Surrogate-model predictions

Task: estimate the surrogate HSE06 result for O-site P neighboring interstitial F in alpha-quartz SiO2 in P3_221 (remark: shallow levels aren't counted).
Answer: transition level below conduction band (+2/+1) 6.63 eV

Q: What does ML-predicted HSE06 give for interstitial Li neighboring interstitial vanadium in wurtzite GaN (remark: shallow levels aren't counted)?
A: The transition level below conduction band (+1/0) is 0.1 eV.

Q: What does ML-HSE06 give for Ca on Ga's site next to Sc on In's site in InGaZnO4 in P2/m (an ordered alloy) (remark: shallow levels aren't counted)?
A: The transition level below conduction band (0/-1) is 2.4 eV.

Q: What does ML-HSE06 give for Zn-site Cd neighboring interstitial Cr in cubic ZnSe (remark: shallow levels aren't counted)?
A: The transition level below conduction band (+2/+1) is 1.86 eV.

Q: What does ML-HSE06 give for In-site Mg neighboring an O self-interstitial in c-In2O3 (remark: shallow levels aren't counted)?
A: The transition level below conduction band (0/-1) is 0.89 eV.

Task: estimate the estimated HSE06 result for F-site N neighboring F-site O in fluorite CaF2 (remark: shallow levels aren't counted).
Answer: transition level below conduction band (+2/+1) 6.83 eV

Q: What does ML-estimated HSE06 give for O-site F neighboring Sc-site Fe in bixbyite Sc2O3 (remark: shallow levels aren't counted)?
A: The transition level below conduction band (+2/+1) is 4.99 eV.

Q: What does ML-estimated HSE06 give for interstitial Cr neighboring interstitial H in beta-Si3N4 in P6_3/m (remark: shallow levels aren't counted)?
A: The transition level below conduction band (0/-1) is 1.38 eV.

Task: estimate the estimated HSE06 result for Zn-site Ti neighboring interstitial H in wurtzite ZnO in P6_3mc (remark: shallow levels aren't counted).
Answer: transition level below conduction band (+3/+2) 0.61 eV

Task: estimate the ML-estimated HSE06 result for Ga-site As neighboring Ga-site Zr in monoclinic Ga2O3 (remark: shallow levels aren't counted).
Answer: transition level below conduction band (+3/+1) 1.69 eV

Task: estimate the surrogate HSE06 result for Zr-site Mo neighboring Zr-site Nb in monoclinic ZrO2 (remark: shallow levels aren't counted).
Answer: transition level below conduction band (+2/+1) 2.12 eV